Estimates for ideal, clean interfaces

1. Fm-3m NiSi2(110) on P-4m2 InGaSb2(100) [zincblende (110)]: ML-estimated r²SCAN+rVV10 (remark: this method failed a lab check: work of separation) ideal work of separation 1 J m⁻²